Machine-learning estimates, not calculations

compound	symmetry	system	theory	result
Si	Fd-3m	Ta substituting Si and migrating via a Si vacancy [+1], diamond-cubic	surrogate r2SCAN	energy barrier for diffusion (excluding formation) 2.22 eV
ZnO	P63mc	H migration by the interstitial mechanism, wurtzite, charge -1	ML-estimated HSE06	diffusion barrier 1.02 eV
Ge	-	substitutional Se on the Ge sublattice diffusing with a Ge vacancy, q = 0, diamond-cubic	estimated HSE06	rate-limiting migration barrier 1.46 eV
Si2N2O	-	Ge interstitial in the +1 charge state, orthorhombic	estimated r2SCAN	migration barrier 0.69 eV
ZrO2	P42/nmc	In on interstitial sites [+1], tetragonal	ML-HSE06	rate-limiting migration barrier 1.55 eV
NiSi	Pnma	tungsten hopping via vacancies, orthorhombic, on Ni's site, paired with a vacancy of Ni	ML-estimated r2SCAN	migration energy 2.5 eV
TaN	P-6m2	N-site K with an adjacent N vacancy, WC-type	ML-estimated r2SCAN	migration barrier 4.52 eV
wurtzite BeO	-	W on interstitial sites, q = +2	ML-r2SCAN	activation energy for migration 2.19 eV
SiC	F-43m	S_Si with a neighbouring V_Si with charge -2, 3C	ML-estimated HSE06	hopping barrier for long-range diffusion 4.6 eV
GeO2	-	S interstitial [-2], α-quartz	estimated r2SCAN	long-range migration barrier 0.49 eV
HfO2	P21/c	N migration by the interstitial mechanism, monoclinic, charge -1	ML-r2SCAN	hopping barrier for long-range diffusion 1.97 eV
zinc-blende ZnSe	-	0 state of vacancy-mediated S_Se (V_Se partner)	ML-predicted HSE06	migration barrier 2.33 eV
SnO	-	W on interstitial sites carrying total charge +4, tetragonal	ML-r2SCAN	long-range migration barrier 1.37 eV
YF3	Pnma	Au atom at an interstitial site with charge +3, orthorhombic	ML-r2SCAN	activation energy for migration 1.94 eV
ZnS	F-43m	As_S + V_S complex carrying total charge +1, zinc-blende	ML-predicted r2SCAN	long-range migration barrier 1.87 eV
C	Fd-3m	manganese migration by the vacancy mechanism, diamond-cubic, on C's site, paired with a vacancy of C, charge 0	surrogate HSE06	migration energy 7.64 eV
zinc-blende GaP	-	substitutional Hf on the Ga sublattice diffusing with a Ga vacancy with charge -2	ML-estimated r2SCAN	rate-limiting migration barrier 2.11 eV
GaN	P63mc	interstitial Mn diffusion, wurtzite, charge +1	ML-predicted r2SCAN	diffusion barrier 1.15 eV
CdTe	-	Si_i in the +4 charge state, zinc-blende	ML-r2SCAN	rate-limiting migration barrier 1.3 eV